AlGaN (81.25% Al)/InAlN (31.25% In) heterostructure on a (0001) GaN substrate
functional: ML-HSE06 with spin–orbit coupling
remark: this method failed a lab check
electron barrier from the first layer into the second: -1.2 eV

Al0.75Ga0.25As/In0.25Ga0.75As0.25P0.25Sb0.5 on GaAs(001)
functional: ML-HSE06 with spin–orbit coupling
remark: this method failed a lab check
electron barrier from the first layer into the second: -0.1 eV

AlGaSb (93.75% Al)/AlGaSb (12.5% Al) heterostructure on a (001) GaSb substrate
functional: ML-HSE06 with spin–orbit coupling
remark: this method failed a lab check
electron barrier from the first layer into the second: -0.4 eV

GaAs/In0.625Al0.125Ga0.25As0.375P0.625 heterostructure on a (001) GaAs substrate
functional: ML-HSE06 with spin–orbit coupling
remark: this method failed a lab check
electron barrier from the first layer into the second: 0.0 eV

In0.3125Al0.6875As0.5P0.5/Hg0.25Cd0.75S0.8125Te0.1875 heterostructure on a (001) InP substrate
functional: ML-HSE06 with spin–orbit coupling
remark: this method failed a lab check
electron barrier from the first layer into the second: -0.9 eV

In0.1875Al0.125Ga0.6875As/HgZnS (43.75% Hg) heterostructure on a (001) Zn0.875Cd0.125Se substrate
functional: ML-HSE06 with spin–orbit coupling
remark: this method failed a lab check
electron barrier from the first layer into the second: -0.5 eV

InP/AlGaAs (12.5% Al) heterostructure on a (001) In0.875Ga0.125P substrate
functional: ML-HSE06 with spin–orbit coupling
remark: this method failed a lab check
electron barrier from the first layer into the second: 0.1 eV

In0.1875Ga0.8125As0.5625P0.4375/Hg0.375Zn0.625S0.5Se0.5 heterostructure on a (110) Al substrate
functional: ML-HSE06 with spin–orbit coupling
remark: this method failed a lab check
electron barrier from the first layer into the second: -0.6 eV

In0.625Al0.25Ga0.125As/In0.5625Ga0.4375As0.8125Sb0.1875 on InP(110)
functional: ML-HSE06 with spin–orbit coupling
remark: this method failed a lab check
electron barrier from the first layer into the second: -0.2 eV

Al0.4375Ga0.5625As0.9375Sb0.0625/In0.625Al0.25Ga0.125As heterostructure on a (001) In0.75Al0.25As substrate
functional: ML-HSE06 with spin–orbit coupling
remark: this method failed a lab check
electron barrier from the first layer into the second: -0.4 eV

AlAsSb (12.5% Sb)/In0.5Al0.5As0.625Sb0.375 heterostructure on a (001) GaAs0.3125Sb0.6875 substrate
functional: ML-HSE06 with spin–orbit coupling
remark: this method failed a lab check
electron barrier from the first layer into the second: 0.0 eV

AlSb/In0.8125Al0.1875As0.6875P0.3125 heterostructure on a (001) InAs substrate
functional: ML-HSE06 with spin–orbit coupling
remark: this method failed a lab check
electron barrier from the first layer into the second: -1.0 eV

InGaSb (75% In)/InP heterostructure on a (110) In0.75Al0.25P substrate
functional: ML-HSE06 with spin–orbit coupling
remark: this method failed a lab check
electron barrier from the first layer into the second: 0.2 eV

AlAsSb (56.25% Sb)/GaAsSb (31.25% Sb) heterostructure on a (110) GaAs substrate
functional: ML-HSE06 with spin–orbit coupling
remark: this method failed a lab check
electron barrier from the first layer into the second: 0.3 eV

InGaAs (31.25% In)/InGaP (50% In) heterostructure on a (001) GaSb substrate
functional: ML-HSE06 with spin–orbit coupling
remark: this method failed a lab check
electron barrier from the first layer into the second: 0.4 eV

Hg0.3125Mg0.6875S0.0625Se0.9375/In0.875Ga0.125As0.3125P0.6875 heterostructure on a (001) GaAs0.25Sb0.75 substrate
functional: ML-HSE06 with spin–orbit coupling
remark: this method failed a lab check
electron barrier from the first layer into the second: -0.2 eV

Zn0.1875Cd0.8125Se/AlSb on AlSb(001)
functional: ML-HSE06 with spin–orbit coupling
remark: this method failed a lab check
electron barrier from the first layer into the second: 1.2 eV

Si0.03125Ge0.96875/Si0.125Ge0.875 on Si(001)
functional: ML-HSE06 with spin–orbit coupling
remark: this method failed a lab check
electron barrier from the first layer into the second: 0.0 eV

GaAs/ZnSTe (31.25% Te) heterostructure on a (110) GaAs substrate
functional: ML-HSE06 with spin–orbit coupling
remark: this method failed a lab check
electron barrier from the first layer into the second: 0.1 eV

AlAsP (31.25% P)/InGaP (68.75% In) heterostructure on a (001) GaAs substrate
functional: ML-HSE06 with spin–orbit coupling
remark: this method failed a lab check
electron barrier from the first layer into the second: 0.0 eV

InGaP (50% In)/InGaAs (18.75% In) heterostructure on a (001) GaAs substrate
functional: ML-HSE06 with spin–orbit coupling
remark: this method failed a lab check
electron barrier from the first layer into the second: -0.4 eV

In0.75Ga0.25As0.8125Sb0.1875/HgMgSe (68.75% Hg) heterostructure on a (001) Al0.75Ga0.25As substrate
functional: ML-HSE06 with spin–orbit coupling
remark: this method failed a lab check
electron barrier from the first layer into the second: -0.4 eV

GaPSb (62.5% Sb)/GaAsSb (6.25% Sb) heterostructure on a (001) AlAs0.125P0.875 substrate
functional: ML-HSE06 with spin–orbit coupling
remark: this method failed a lab check
electron barrier from the first layer into the second: 0.1 eV

InGaAs (68.75% In)/Al0.5Ga0.5As0.3125Sb0.6875 heterostructure on a (001) InP substrate
functional: ML-HSE06 with spin–orbit coupling
remark: this method failed a lab check
electron barrier from the first layer into the second: 1.1 eV

In0.25Ga0.75As0.1875Sb0.8125/InP heterostructure on a (001) GaSb substrate
functional: ML-HSE06 with spin–orbit coupling
remark: this method failed a lab check
electron barrier from the first layer into the second: -0.1 eV

In0.875Al0.125P/In0.75Ga0.25As on InP(001)
functional: ML-HSE06 with spin–orbit coupling
remark: this method failed a lab check
electron barrier from the first layer into the second: -0.6 eV

In0.3125Ga0.6875As0.375Sb0.625/AlAsSb (68.75% Sb) heterostructure on a (110) In0.5625Al0.4375As substrate
functional: ML-HSE06 with spin–orbit coupling
remark: this method failed a lab check
electron barrier from the first layer into the second: 0.3 eV

Al0.625Ga0.375As0.8125P0.1875/In0.5Ga0.5As0.1875P0.8125 heterostructure on a (110) GaAs substrate
functional: ML-HSE06 with spin–orbit coupling
remark: this method failed a lab check
electron barrier from the first layer into the second: -0.2 eV

Zn0.0625Cd0.9375Te/InSb on Hg0.625Mg0.375Te(001)
functional: ML-HSE06 with spin–orbit coupling
remark: this method failed a lab check
electron barrier from the first layer into the second: -0.5 eV

In0.75Ga0.25As/In0.5625Al0.4375As on InAs(001)
functional: ML-HSE06 with spin–orbit coupling
remark: this method failed a lab check
electron barrier from the first layer into the second: 0.5 eV

In0.0625Al0.3125Ga0.625Sb/In0.125Al0.875P0.5625Sb0.4375 heterostructure on a (001) In0.3125Ga0.6875Sb substrate
functional: ML-HSE06 with spin–orbit coupling
remark: this method failed a lab check
electron barrier from the first layer into the second: -0.3 eV

In0.375Ga0.625As0.8125Sb0.1875/MgSe on GaSb(001)
functional: ML-HSE06 with spin–orbit coupling
remark: this method failed a lab check
electron barrier from the first layer into the second: 1.2 eV